Properties predicted by machine learning for possibly hypothetical materials (not first-principles results)

When Ca₂PoF₈ (#44) is calculated with ML-r²SCAN, the E_CB2 − E_CB1 is 0.7 eV.
When PaTlRb₂F₈(0 0 1) surface (#119) is calculated with ML-r²SCAN, the isotropic surface stress f (tensile positive) is 0.1 N/m.